Machine-learning estimates, not calculations

Pnma IrGe(101) on top of Pnma BiF$_3$(010) / ML-estimated r2SCAN+rVV10 (remark: this method failed a lab check: work of separation) / separation work: 0.38 J/m^2
Pm-3m MgAg(110) on P42/mnm MgTa2O6(101) / ML-estimated r2SCAN+rVV10 (remark: this method failed a lab check: work of separation) / separation work: 0.93 J/m^2
P4/nmm Ta$_2$Se(001) on top of Pm$\bar{3}$m SrHg(110) / ML-estimated r2SCAN+rVV10 / separation work: 0.99 J/m^2
Fm$\bar{3}$m Au(110) on top of Cmcm NbB(001) / ML-estimated r2SCAN+rVV10 / separation work: 3.21 J/m^2
Fd$\bar{3}$m Ge(110) on top of Pca2$_1$ HfO$_2$(110) / ML-estimated r2SCAN+rVV10 / separation work: 1.09 J/m^2
Fm$\bar{3}$m Na$_2$Te(110) on top of Pnnm RuSb$_2$(110) / ML-estimated r2SCAN+rVV10 / separation work: 0.51 J/m^2
Pm$\bar{3}$m ScAl$_3$(100) on top of P2$_1$/m HfTe$_3$(001) / ML-estimated r2SCAN+rVV10 / separation work: 1.13 J/m^2
R$\bar{3}$c CaCO$_3$(0001) on top of Cmc2$_1$ Al$_4$CO$_4$(110) / ML-estimated r2SCAN+rVV10 / separation work: 1.58 J/m^2